| Formula | Symmetry | System | Theory | Remark | Result |
|---|---|---|---|---|---|
| Ni7Al | Fmm2 | - | ML-DFT-r2SCAN | - | bulk modulus B0 208 GPa |
| HfGeO4(001) (scheelite structure) covered by In(101) | - | - | ML-r2SCAN+rVV10 with HSE06 band edges | - | n-type Schottky barrier 1.4 eV |
| Sn2Pd2Ba | C2/m | - | ML-DFT-r2SCAN | - | predicted E_gap 0.0 eV |
| Sn3MnCs2O8 | R3m | (11-20) surface | ML-r2SCAN+U | - | surface formation energy 0.8 J/m^2 |
| Re2Ho5O12 | C2/m | - | ML-r2SCAN and HSE06 | - | high-frequency relative permittivity 4.9 |
| Nb3Sr5As2O9F13 | P-1 | (-121) surface, from the bulk band edges | ML-DFT-r2SCAN | - | IP 7.1 eV |
| Ga6Hf2H | Fm-3m | - | ML-DFT-PBEsol | - | bulk resistivity at room temperature 24 uOhm cm |
| InGaP2(100) [P-4m2] [zincblende (110)]/NaF(100) [Fm-3m] interface | - | - | ML-r2SCAN+rVV10 with HSE06 band edges | - | valence band discontinuity ΔEv (positive if higher in InGaP2) 4.7 eV |
| Y2O3(110) [Ia-3]/AlP(110) [F-43m] interface | - | - | ML-r2SCAN+rVV10 with HSE06 band edges | - | valence band discontinuity ΔEv (positive if higher in Y2O3) -2.7 eV |
| Cu3BiO4 | I-42d | - | ML-DFT-r2SCAN | - | enthalpy of formation -0.7 eV per atom |
| Sn2AlNaSb4 | I-4 | (112) surface, from the bulk band edges | ML-DFT-HSE06 | - | IP 4.6 eV |
| Cu2InAlTe4 | I-42m | Sn on In's site | ML-DD-RSH-CAM | further charges may be stable | donor level (+/0) above Ev 0.8 eV |
| dipotassium disilicate | Pbam | - | ML-DFT-r2SCAN | - | bulk modulus B0 40 GPa |
| TiZrBa2O6 | Fm-3m | niobium incorporated on the zirconium sublattice (Nb_Zr) | ML-DFT-HSE06 | further charges may be stable | donor level (+/0) above Ev 3.6 eV |
| AlAsO4 | P21/c | - | ML-r2SCAN, quasi-harmonic to first order | - | r2SCAN-calculated average linear thermal expansivity at T = 300 K 6 ppm/K |
| Hf4AlCu | P4/mmm | - | ML-DFT-r2SCAN | - | modulus of rigidity 59 GPa |
| C4H7Al3FN2O12P3 | P-1 | - | ML-r2SCAN+rVV10 | - | average electron effective mass 13 m_0 |
| CdF2(111) (fluorite structure) covered by Cu(111) | - | - | ML-r2SCAN+rVV10 with HSE06 band edges | - | n-type Schottky barrier 0.6 eV |
| barium orthothiosilicate | P21/c | - | ML-r2SCAN+rVV10 | - | hole effective mass 2.1 m_0 |
| Pd2La2O5 | P42/m | hydrogen in an interstitial position (H_i) | ML-DFT-HSE06 | further charges may be stable | donor level (+/0) above Ev 2.3 eV |
| non-crystalline Al0.72Hf0.28O1.32N0.21 | - | - | ML-r2SCAN with HSE06's shift | a learned potential made the glass; this method failed a lab check | predicted band gap energy by the Tauc method 4.8 eV |
| non-crystalline Al2O3-SiO2-Sc2O3 (molar ratio 32.9:63:4.1) | - | - | ML-DFT-r2SCAN | a learned potential made the glass | per-atom formation energy -3.0 eV per atom |
| magnesium metaborate | Fd-3m | (110) surface, from the bulk band edges | ML-DFT-HSE06 | - | IP 8.4 eV |
| Pt2B(0001) [P63/mmc]/Li2S(111) [Fm-3m] contact | - | - | ML-r2SCAN+rVV10 with HSE06 band edges | this method failed a lab check | n-type Schottky barrier 1.8 eV |
| P-3m1 La2O3(0001) on P63/mmc YCuO2(10-10) | - | - | ML-r2SCAN+rVV10 | this method failed a lab check | work of separation 1.2 J/m^2 |
| InxGa1−xP (x = 0.5625)/InxAl1−xP (x = 0.375) heterostructure, coherently strained to (001)-oriented GaAs | - | - | ML-HSE06+SOC | this method failed a lab check | conduction band discontinuity ΔEc (positive if higher in In0.375Al0.625P) -0.1 eV |
| In0.375Ga0.625As0.4375Sb0.5625/AlSb heterostructure, coherently strained to (001)-oriented InP | - | - | ML-HSE06+SOC | this method failed a lab check | valence band discontinuity ΔEv (positive if higher in In0.375Ga0.625As0.4375Sb0.5625) 0.2 eV |
| zirconium oxycarbonate | C2/m | (010) surface, from the bulk band edges | ML-DFT-HSE06 | - | IP 8.4 eV |
| Cr2AlMnSe6 | R3 | - | ML-DFT-r2SCAN | - | predicted E_gap 0.0 eV |
| CdAg2SiSe2S2 | C2 | silver diffusion via vacancies, ion charge: 1, path: the easiest | ML-r2SCAN on a learned potential's paths | - | activation energy for migration 0.4 eV |
| rubidium metatitanate | P-1 | niobium incorporated on the rubidium sublattice (Nb_Rb) | ML-r2SCAN with HSE06 band edges | further charges may be stable | donor level (+/0) above Ev 4.3 eV |
| Ti3CN | P3m1 | (11-20) surface | ML-DFT-r2SCAN | - | surface formation energy 2.6 J/m^2 |